Neural-network predictions for materials that may not exist.

Formula, Symmetry, Method, Bulk modulus [GPa]
K5Y4ScTe2S8, P21, ML-r2SCAN+rVV10, 43.7